Estimated by a model fitted to DFT

crystal, method, remark, work per unit area to separate the interface into two free surfaces [J/m2]
film of cubic TiRu (111) on tetragonal Tb₂O₂Te (102), surrogate r²SCAN+rVV10, this method failed a lab check: work of separation, 2.1
film of cubic ZrMo₂ (100) on L12 VIr₃ (100), surrogate r²SCAN+rVV10, -, 5.92
film of fcc Pd (110) on cubic PbTe (100), surrogate r²SCAN+rVV10, this method failed a lab check: work of separation, 2.15
film of WC-type MoP (10-11) on orthorhombic Bi₂TeO₆ (110), surrogate r²SCAN+rVV10, this method failed a lab check: work of separation, 2.49